Output of a DFT surrogate for real and hypothetical materials (not first-principles results).

Crystal  Functional  Interfacial energy γ [J/m²]
Zr<sub>2</sub>Ga contact to silicon(001)  ML-r²SCAN  -0.2
Sc5Si3 on CdS(0001)  ML-r²SCAN  -1.7